Output of a DFT surrogate for possibly hypothetical materials (not first-principles results).

Compound; Symmetry; Case; Method; Remark; Result
PtCoO2 on 3C-SiC(001); -; -; ML-r2SCAN with HSE06 band edges; this method failed a lab check; Φ_Bn 0.35 eV
amorphous SiO2/HfO2 gate stack with 75% Po–25% Li oxide dipole layer; -; -; ML-r2SCAN meta-GGA; "a learned potential made the glass; this method failed a lab check; the HfO2 is largely crystalline"; threshold-voltage change (ΔV_TH) -0.943 V
CrPTeSe3; C2/m; -; ML-r2SCAN+rVV10; -; electron band mass 0.56 mₑ
(111) LiCuS2 surface; P2_1/c; -; ML-r2SCAN+U+rVV10; -; ionization potential 4.96 eV
Si3N4; P31c; -; ML-r2SCAN meta-GGA; without LO-TO splitting; top zone-centre optical mode 1103 cm^-1
ML MoSSe (S side down) supported on iron(110); -; -; ML-r2SCAN+rVV10; -; unrelaxed work of separation W_sep 1.65 J/m²
crystalline WZr/alumina interface; -; -; ML-r2SCAN meta-GGA; a learned potential made the glass; unrelaxed work of separation 3.75 J/m²
Bi2MnO4; P21/c; -; ML-r2SCAN+U; -; modulus of elasticity in shear 18.2 GPa
Cu2CdSnSe2S2; C2; interstitial H; an ML model of the study of a defect (r2SCAN, against HSE06's band edges); further charges may be stable; defect formation energy at mid-gap under the most favorable growth conditions 1.29 eV
(20-1) Sr2TeF8 surface; C2/m; -; ML-r2SCAN meta-GGA; -; surface energy 0.31 J/m²
RaMgSiO4; P1; -; ML-r2SCAN+U; -; K_0 70 GPa
RaCa3NbInO8; P-1; -; ML-r2SCAN meta-GGA; without LO-TO splitting; top zone-centre optical mode 745 cm^-1
monolayer MoSi2N4 on Co(0001); -; -; ML-r2SCAN+rVV10; -; unrelaxed work of separation W_sep 0.46 J/m²
K6O2BrCl; P1; -; ML-r2SCAN+rVV10; -; predicted band-gap energy 1.48 eV
BaYPdGe3; P4mm; -; ML-r2SCAN meta-GGA; -; bare plasma frequency ω_pl 3.33 eV
PdGa5 on CdS(0001); -; -; ML-r2SCAN meta-GGA; -; energy per unit interface area 0.15 J/m²
BaSr2Be4Si4B4Se21; Pmn2_1; -; ML-G0W0 with spin-orbit coupling; -; predicted band-gap energy 3.58 eV
film of terbium monotelluride (100) (Fm-3m) on yttrium oxide (110) (Ia-3); -; -; ML-r2SCAN+rVV10 with HSE06 band edges; "this method failed a lab check; 4f levels left out"; Φ_Bn 1.03 eV
ScAl3Te6; P-31c; (0001) surface; ML-RPBE; -; ΔE_ads(OH) at the RPBE level 1.15 eV
In0.125Al0.5625Ga0.3125Sb/In0.125Al0.75Ga0.125Sb on AlAs0.25Sb0.75(001); -; -; ML-HSE06+SOC; this method failed a lab check; CBM of In0.125Al0.75Ga0.125Sb relative to In0.125Al0.5625Ga0.3125Sb -0.04 eV
AlDyO3 on a germanium substrate; -; -; ML-r2SCAN with hybrid band edges; "a learned potential made the glass; this method failed a lab check; 4f levels left out"; CBM of AlDyO3 relative to Ge 2.83 eV
RbNa2BiCl6; R3; -; ML-r2SCAN+rVV10; -; hole eff. mass 13.2 mₑ
film of platinum(100) (Fm-3m) on aluminum arsenate (0001) (P3_121); -; -; ML-r2SCAN+rVV10 with HSE06 band edges; this method failed a lab check; Φ_Bn 1.81 eV
(110) LiMo4V5 surface; Cmcm; -; ML-r2SCAN meta-GGA; -; workfunction 3.84 eV
β-In0.25Ga1.75O3/β-AlIn0.5Ga0.5O3, pseudomorphic on β-Al0.25In0.25Ga1.5O3(010); -; -; an ML model of a dielectric-dependent hybrid+SOC; this method failed a lab check; CBM of β-AlIn0.5Ga0.5O3 relative to β-In0.25Ga1.75O3 0.29 eV
Na8BrCl7F16; R-3m; -; ML-HSE06 hybrid DFT; -; predicted band-gap energy 3.40 eV
In0.375Ga0.625As0.9375Sb0.0625/zinc telluride, pseudomorphic on InP(110); -; -; ML-HSE06+SOC; this method failed a lab check; VBM of In0.375Ga0.625As0.9375Sb0.0625 relative to ZnTe 0.03 eV
Ba2VRhO6; Fm-3m; -; ML-r2SCAN meta-GGA; -; formation energy from the elements -2.43 eV per atom
MnRh3Sb4; P2/m; (001) surface; ML-r2SCAN meta-GGA; -; E_ad of Cl using r²SCAN -0.98 eV
Au(001) on Al-ended Ti2AlN(0001) (211 MAX structure); -; -; ML-r2SCAN+rVV10; this method failed a lab check; work of interfacial separation per unit area 3.33 J/m²
V3Al/zirconia interface; -; -; ML-r2SCAN meta-GGA; a learned potential made the glass; unrelaxed work of separation 2.94 J/m²
crystalline HfNb/alumina interface, with 2 interfacial O atoms per nm²; -; -; ML-r2SCAN meta-GGA; "a learned potential made the glass; this method failed a lab check"; gate electrode EWF 3.71 eV